# Values estimated by a neural network for materials that may not exist

FeIn₂Se₄ in I4̄; ML-HSE; ε∞ 6.41
tetragonal TaO₂ (100) contact to cubic BaF₂ (111); ML-r²SCAN+rVV10 with HSE06 band edges (remark: this method failed a lab check); n-SBH 2.05 eV
interface of InP with In₀.₅₆₂₅Al₀.₃₇₅Ga₀.₀₆₂₅As₀.₆₂₅P₀.₃₇₅ on AlAs₀.₁₂₅Sb₀.₈₇₅(001); ML-HSE06 with spin–orbit coupling (remark: this method failed a lab check); barrier height for holes going from InP to In₀.₅₆₂₅Al₀.₃₇₅Ga₀.₀₆₂₅As₀.₆₂₅P₀.₃₇₅ -0.13 eV
BaLaMgRuO₆ in R3; ML-HSE; estimated bandgap 2.52 eV
monolayer WSSe (S side down) on TiTe2; ML-r²SCAN+rVV10 with HSE06 band edges (remark: this method failed a lab check); n-SBH 0.96 eV
LaLuSc₂O₆ in Cmm2; ML-r²SCAN; effective mass of a hole (m*h) 2.02 mₑ
YBiMgSiO₆ in Pc; ML-r²SCAN; incompressibility 162 GPa
Al₃Ta gate on HfO₂; ML-r²SCAN (remark: a learned potential made the glass; this method failed a lab check); effective work function (EWF) 3.51 eV
ZnBeSiO4 in R3; ML-r²SCAN; electronic dielectric permittivity εel (r2SCAN meta-GGA) 2.92
interface of GaN with MgZnO (31.25% Mg) on ZnO(0001); ML-HSE06 with spin–orbit coupling (remark: this method failed a lab check); barrier height for electrons going from GaN to Mg₀.₃₁₂₅Zn₀.₆₈₇₅O 0.11 eV
Hf₀.₄₅Lu₀.₂₈Ta₀.₂₇O₁.₉₉₅ glass; ML-r²SCAN+rVV10 (remark: a learned potential made the glass); ρ 9.05 g/cm3
Ga₀.₁₃Si₀.₂₁Te₀.₅₃Se₀.₁₃ glass; ML-r²SCAN with HSE06's shift (remark: a learned potential made the glass; this method failed a lab check); estimated E_Tauc 1.15 eV
Sr₃Ag₄Sb₄ (103) surface in Immm; ML-r²SCAN+rVV10; surface formation energy 0.71 J m⁻²
Hf₂GaZn in Amm2; ML-r²SCAN; plasma energy 4.58 eV
Rb6MgTePd6S9 in P-1; ML-r²SCAN and r²SCAN+rVV10; low-frequency dielectric constant 9.7
1L Bi₂Te₃ supported on Zn (0001); ML-r²SCAN+rVV10; unrelaxed work of separation W_sep 0.45 J m⁻²
Si₀.₉₆Zn₀.₀₄O₁.₉₆ glass; ML-r²SCAN+rVV10 (remark: a learned potential made the glass); ρ 2.27 g/cm3
Pt₃Sn (111) on an IrSi (011) substrate; ML-r²SCAN+rVV10 (remark: this method failed a lab check); W_sep 3.11 J m⁻²
BeB₂S₄ in Pc; ML-r²SCAN+rVV10 (remark: without LO-TO splitting); highest phonon wavenumber at q = 0 (without LO–TO splitting) 764 cm^-1
fcc Rh (110) contact to orthorhombic InGaN₂ (110) [wurtzite (10-10)]; ML-r²SCAN+rVV10 with HSE06 band edges (remark: this method failed a lab check); n-SBH 0.10 eV
NdYSc₂O₆ in P4₂/nmc, pair of Y_Nd and Nd_Y antisite defects, charge: 0; ML-r²SCAN; swap energy ΔE_swap for two nearby atoms 0.12 eV
Tc₅Sn₃ (100) surface in I4/mcm; ML-r²SCAN; electron work function 4.34 eV
B₀.₅₄Si₀.₃₆P₀.₁O₁.₇₈ glass; ML-r²SCAN (remark: a learned potential made the glass); static relative permittivity 3.70
NbBN in P3̄m1; ML-r²SCAN+D4; ΔEf -0.95 eV per atom